Estimated by a model fitted to DFT

| formula | case | functional | remark | transition level ε(2+/+) measured from the VBM [eV] |
|---|---|---|---|---|
| baddeleyite-type HfO₂ | complex of a substitutional nitrogen impurity at the oxygen site and a substitutional lutetium impurity at the hafnium site | ML-predicted HSE06 | shallow levels aren't counted | 1.53 |